Surrogate-model predictions

tetragonal chromium dioxide (110) deposited on cubic lithium bromide (100); ML-predicted r2SCAN+rVV10 (remark: this method failed a lab check: work of separation); work of separation 0.66 J/m²
P63/mmc TiSe(10-10) on P-6m2 GaSe(0001); ML-predicted r2SCAN+rVV10 (remark: this method failed a lab check: work of separation); work of separation 0.24 J/m²
fcc platinum(100) deposited on trigonal SrMg₂Sb₂(101̄1); ML-predicted r2SCAN+rVV10 (remark: this method failed a lab check: work of separation); work of separation 2.54 J/m²
hexagonal nickel antimonide (101̄1) deposited on monoclinic lithium orthotantalate (001); ML-predicted r2SCAN+rVV10 (remark: this method failed a lab check: work of separation); work of separation 1.07 J/m²
P4/mmm TlAlF4(001) on Pm-3m ScF3(100); ML-predicted r2SCAN+rVV10; work of separation 0.23 J/m²
tetragonal rubidium azide (101) deposited on orthorhombic indium(I) iodide (001); ML-predicted r2SCAN+rVV10; work of separation 0.38 J/m²
I41md NbAs(001) on P4/mbm KAlF4(001); ML-predicted r2SCAN+rVV10 (remark: this method failed a lab check: work of separation); work of separation 0.15 J/m²
hexagonal LaZn₅(101̄0) deposited on cubic zirconium nitride (100); ML-predicted r2SCAN+rVV10; work of separation 1.83 J/m²
β-W(100) deposited on chalcopyrite CuBS₂(101); ML-predicted r2SCAN+rVV10 (remark: this method failed a lab check: work of separation); work of separation 3.26 J/m²
P21/m HfTe3(001) on Pnma TiSi(001); ML-predicted r2SCAN+rVV10; work of separation 0.98 J/m²
cementite-type Cr₃C(001) deposited on cubic YZn(100); ML-predicted r2SCAN+rVV10; work of separation 3.53 J/m²
Ag(001) on B-ended MgB2(0001) (aluminium diboride structure); ML-predicted r2SCAN+rVV10 (remark: this method has passed no lab check, and failed one on pairs that react); work of separation 2.73 J/m²
hexagonal magnesium telluride (101̄0) deposited on tetragonal tellurium dioxide (110); ML-predicted r2SCAN+rVV10; work of separation 0.65 J/m²
hexagonal potassium bismuthide (0001) deposited on rhombohedral Ba₃Nb₂O₈(0001); ML-predicted r2SCAN+rVV10; work of separation 0.92 J/m²
orthorhombic FeAl₆(100) deposited on tetragonal chromium dioxide (110); ML-predicted r2SCAN+rVV10; work of separation 2.83 J/m²
tetragonal Hf₃Ge(110) deposited on monoclinic Ni₃Sn₄(100); ML-predicted r2SCAN+rVV10; work of separation 3.79 J/m²
cubic SrPd₂(100) deposited on rhombohedral Zr₃O(101̄1); ML-predicted r2SCAN+rVV10; work of separation 2.89 J/m²
tetragonal iron platinum (101) deposited on tetragonal titanium trialuminide (101); ML-predicted r2SCAN+rVV10; work of separation 3.87 J/m²
I4/mmm VNi3(101) on P63mc ZnO(10-10); ML-predicted r2SCAN+rVV10 (remark: this method failed a lab check: work of separation); work of separation 3.07 J/m²
tetragonal tin monoxide (001) deposited on tetragonal tin(IV) fluoride (001); ML-predicted r2SCAN+rVV10; work of separation 0.3 J/m²
R-3m B6P(01-12) on R-3 CaPdF6(01-12); ML-predicted r2SCAN+rVV10; work of separation 5.3 J/m²
Cmcm YGe3(010) on F-43m ZnSe(100); ML-predicted r2SCAN+rVV10 (remark: this method failed a lab check: work of separation); work of separation 1.67 J/m²
cubic ruthenium aluminide (111) deposited on trigonal selenium(101̄0); ML-predicted r2SCAN+rVV10 (remark: this method failed a lab check: work of separation); work of separation 3.52 J/m²
fcc platinum(110) deposited on tetragonal ditantalum boride (001); ML-predicted r2SCAN+rVV10; work of separation 5.96 J/m²